{"compound": "SiBON glass (30.6 at.% Si, 7.7 at.% B, 39.5 at.% O and 22.2 at.% N)", "method": "ML-r2SCAN+rVV10", "remark": "a learned potential made the glass", "formation energy relative to the pure elements [eV/atom]": -2.1}
{"compound": "non-crystalline Fe-Al-Lu-B (27 at.% Al, 14 at.% Lu and 6 at.% B, balance Fe)", "method": "ML-r²SCAN", "remark": "a learned potential made the glass", "formation energy relative to the pure elements [eV/atom]": -0.1}
{"compound": "Ge-S-Te-Se glass (26 at.% S, 12 at.% Te and 8 at.% Se, balance Ge)", "method": "ML-r2SCAN+rVV10", "remark": "a learned potential made the glass", "formation energy relative to the pure elements [eV/atom]": -0.1}
{"compound": "amorphous Ti59Si25W16 oxide", "method": "ML-r2SCAN+rVV10", "remark": "a learned potential made the glass", "formation energy relative to the pure elements [eV/atom]": -3.0}
{"compound": "amorphous La80Co20 oxide", "method": "ML-r2SCAN+rVV10", "remark": "a learned potential made the glass", "formation energy relative to the pure elements [eV/atom]": -3.4}
{"compound": "amorphous Y57Ge33Al10 oxide", "method": "ML-r2SCAN+rVV10", "remark": "a learned potential made the glass", "formation energy relative to the pure elements [eV/atom]": -3.1}
{"compound": "amorphous Ca74N26", "method": "ML-r²SCAN", "remark": "a learned potential made the glass", "formation energy relative to the pure elements [eV/atom]": -0.5}
{"compound": "amorphous Si49Al36Y15 oxide", "method": "ML-r2SCAN+rVV10", "remark": "a learned potential made the glass", "formation energy relative to the pure elements [eV/atom]": -3.2}